Approximate values from a learned model for materials that may not exist (not simulated directly)

* junction between Ga0.9375In0.0625As and In0.4375Al0.25Ga0.3125As0.125P0.875, coherently strained to (001)-oriented GaAs: ML-HSE06 with spin–orbit coupling (remark: this method failed a lab check) valence band discontinuity ΔE_v (positive if higher in the first layer) 0.56 eV
* junction between Ga0.4375Al0.5625As and Al0.8125Ga0.1875As0.75P0.25, coherently strained to (110)-oriented GaAs: ML-HSE06 with spin–orbit coupling (remark: this method failed a lab check) valence band discontinuity ΔE_v (positive if higher in the first layer) 0.24 eV
* junction between ZnTe0.375S0.625 and AlAs0.6875P0.0625Sb0.25, coherently strained to (110)-oriented GaAs: ML-HSE06 with spin–orbit coupling (remark: this method failed a lab check) valence band discontinuity ΔE_v (positive if higher in the first layer) -0.59 eV
* junction between GaSb0.5As0.5 and Mg0.5Hg0.5Se, coherently strained to (110)-oriented ZnTe: ML-HSE06 with spin–orbit coupling (remark: this method failed a lab check) valence band discontinuity ΔE_v (positive if higher in the first layer) 1.27 eV
* junction between InP0.3125As0.6875 and In0.625Al0.375P0.5Sb0.5, coherently strained to (110)-oriented InP: ML-HSE06 with spin–orbit coupling (remark: this method failed a lab check) valence band discontinuity ΔE_v (positive if higher in the first layer) -0.24 eV
* junction between Cd0.5625Hg0.4375S and Al0.75In0.25As, coherently strained to (001)-oriented Al0.25Ga0.75As: ML-HSE06 with spin–orbit coupling (remark: this method failed a lab check) valence band discontinuity ΔE_v (positive if higher in the first layer) -0.67 eV
* Al0.6875Ga0.3125As0.25P0.625Sb0.125/In0.0625Ga0.9375P0.6875Sb0.3125 on AlAs0.5P0.5(001): ML-HSE06 with spin–orbit coupling (remark: this method failed a lab check) valence band discontinuity ΔE_v (positive if higher in the first layer) -0.69 eV
* junction between GaAs and In0.1875Al0.5625Ga0.25As, coherently strained to (110)-oriented GaAs0.5625P0.4375: ML-HSE06 with spin–orbit coupling (remark: this method failed a lab check) valence band discontinuity ΔE_v (positive if higher in the first layer) 0.22 eV
* junction between GaSb0.4375As0.5625 and InP0.75As0.25, coherently strained to (001)-oriented GaAs: ML-HSE06 with spin–orbit coupling (remark: this method failed a lab check) valence band discontinuity ΔE_v (positive if higher in the first layer) 0.67 eV
* junction between GaSb0.9375As0.0625 and Al0.0625In0.9375As, coherently strained to (001)-oriented GaAs: ML-HSE06 with spin–orbit coupling (remark: this method failed a lab check) valence band discontinuity ΔE_v (positive if higher in the first layer) 0.79 eV
* CdS/In0.3125Al0.6875P on InP(001): ML-HSE06 with spin–orbit coupling (remark: this method failed a lab check) valence band discontinuity ΔE_v (positive if higher in the first layer) -0.87 eV
* junction between Al0.25Ga0.75As0.5Sb0.5 and Hg0.5Cd0.3125Mg0.1875Se, coherently strained to (001)-oriented InAs: ML-HSE06 with spin–orbit coupling (remark: this method failed a lab check) valence band discontinuity ΔE_v (positive if higher in the first layer) 0.90 eV
* junction between AlSb0.6875As0.3125 and In0.125Al0.3125Ga0.5625As, coherently strained to (001)-oriented GaAs: ML-HSE06 with spin–orbit coupling (remark: this method failed a lab check) valence band discontinuity ΔE_v (positive if higher in the first layer) 0.58 eV
* junction between Al0.75Ga0.25As0.3125Sb0.6875 and Cd0.375Mg0.625S0.25Se0.375Te0.375, coherently strained to (001)-oriented In0.375Al0.625As: ML-HSE06 with spin–orbit coupling (remark: this method failed a lab check) valence band discontinuity ΔE_v (positive if higher in the first layer) 1.17 eV
* junction between Ga0.1875In0.8125As and Ga0.6875In0.3125Sb, coherently strained to (110)-oriented AlP0.3125Sb0.6875: ML-HSE06 with spin–orbit coupling (remark: this method failed a lab check) valence band discontinuity ΔE_v (positive if higher in the first layer) -0.89 eV
* AlAs/Al0.0625Ga0.9375As0.5P0.5 on GaAs(001): ML-HSE06 with spin–orbit coupling (remark: this method failed a lab check) valence band discontinuity ΔE_v (positive if higher in the first layer) -0.40 eV